Surrogate-model predictions

crystal	method	remark	result
bcc W(111) on top of Bi(0001)	ML-r2SCAN+rVV10	-	ideal work of separation (W_sep) 2.2 J m⁻²
Pm-3m HoHg(100) on R-3m MgCN2(11-20)	ML-r2SCAN+rVV10	this method failed a lab check: work of separation	ideal work of separation (W_sep) 1.37 J m⁻²
Hf₅Si₃(101̄1) on top of hexagonal La(0001)	ML-r2SCAN+rVV10	-	ideal work of separation (W_sep) 2.61 J m⁻²
PtSi(100) on top of YN(100)	ML-r2SCAN+rVV10	this method failed a lab check: work of separation	ideal work of separation (W_sep) 2.48 J m⁻²
Y₂C(0001) on top of YZn(100)	ML-r2SCAN+rVV10	-	ideal work of separation (W_sep) 2.28 J m⁻²
WN(0001) on top of Ca₃BiN(110)	ML-r2SCAN+rVV10	this method failed a lab check: work of separation	ideal work of separation (W_sep) 2.48 J m⁻²
MnBi(101̄0) on top of AlF₃(112̄0)	ML-r2SCAN+rVV10	this method failed a lab check: work of separation	ideal work of separation (W_sep) 0.37 J m⁻²
HfS₂(0001) on top of InI(010)	ML-r2SCAN+rVV10	-	ideal work of separation (W_sep) 0.29 J m⁻²
Pnma BaCO3(100) on Fm-3m Be2C(111)	ML-r2SCAN+rVV10	-	ideal work of separation (W_sep) 0.8 J m⁻²
K₂PtS₂(001) on top of c-BN(100)	ML-r2SCAN+rVV10	-	ideal work of separation (W_sep) 0.89 J m⁻²
TiAl₃(112) on top of LaAsTe(001)	ML-r2SCAN+rVV10	this method failed a lab check: work of separation	ideal work of separation (W_sep) 1.18 J m⁻²
I-43m Pd16S7(110) on Fm-3m InTe(110)	ML-r2SCAN+rVV10	-	ideal work of separation (W_sep) 1.88 J m⁻²
Sb(0001) on top of PrAlO₃(011̄2)	ML-r2SCAN+rVV10	this method failed a lab check: work of separation	ideal work of separation (W_sep) 0.61 J m⁻²
PrMg(100) on top of TiW(111) [bcc (111)]	ML-r2SCAN+rVV10	-	ideal work of separation (W_sep) 3.19 J m⁻²
CaAgAs(0001) on top of SrZn₂P₂(0001)	ML-r2SCAN+rVV10	-	ideal work of separation (W_sep) 0.79 J m⁻²
Cu(100) on top of Ti₂InN(0001)	ML-r2SCAN+rVV10	-	ideal work of separation (W_sep) 4.15 J m⁻²
I41md NbP(103) on P63/mmc BN(0001)	ML-r2SCAN+rVV10	this method failed a lab check: work of separation	ideal work of separation (W_sep) 0.34 J m⁻²
P-3m1 Sb2Te(0001) on Pnma GaO2H(100)	ML-r2SCAN+rVV10	this method failed a lab check: work of separation	ideal work of separation (W_sep) 0.24 J m⁻²
Pt₃Ge(112) on top of Sn₂S₃(101)	ML-r2SCAN+rVV10	this method failed a lab check: work of separation	ideal work of separation (W_sep) 1.21 J m⁻²
AlP(110) on top of SrTa₂O₆(100)	ML-r2SCAN+rVV10	-	ideal work of separation (W_sep) 1.53 J m⁻²
KBr(100) on top of SrCO₃(101)	ML-r2SCAN+rVV10	-	ideal work of separation (W_sep) 0.32 J m⁻²
Zr₅Al₃C(101̄0) on top of MgCu₂(110)	ML-r2SCAN+rVV10	-	ideal work of separation (W_sep) 2.98 J m⁻²
YPd₃(110) on top of Ge(110)	ML-r2SCAN+rVV10	this method failed a lab check: work of separation	ideal work of separation (W_sep) 3 J m⁻²
Pm-3m YPt3(110) on Fd-3m Mg2GeO4(110)	ML-r2SCAN+rVV10	this method failed a lab check: work of separation	ideal work of separation (W_sep) 2.45 J m⁻²
Ga₂O₃(010) (β-gallia type)–La(001) interface	ML-r2SCAN+rVV10	this method failed a lab check: a work of adhesion's change between two substrates	separation work 3.2 J m⁻²
TaSb₂(101̄) on top of Ta₃AlC₂(0001)	ML-r2SCAN+rVV10	-	ideal work of separation (W_sep) 2.46 J m⁻²
Cmcm ScGe2(010) on P-6m2 NbN(10-10)	ML-r2SCAN+rVV10	-	ideal work of separation (W_sep) 2.26 J m⁻²
RbAlF₄(111) on top of BaTe(100)	ML-r2SCAN+rVV10	-	ideal work of separation (W_sep) 0.43 J m⁻²
Nb₃Al₂C(110) on top of PdCu₃(110)	ML-r2SCAN+rVV10	-	ideal work of separation (W_sep) 4.05 J m⁻²
LaRh(010) on top of WC(101̄0)	ML-r2SCAN+rVV10	-	ideal work of separation (W_sep) 3.3 J m⁻²
P63mc MoN(10-10) on Pm-3m LaPd3(100)	ML-r2SCAN+rVV10	-	ideal work of separation (W_sep) 3.01 J m⁻²
NbP(103) on top of BaB₂Se₆(001)	ML-r2SCAN+rVV10	this method failed a lab check: work of separation	ideal work of separation (W_sep) 0.4 J m⁻²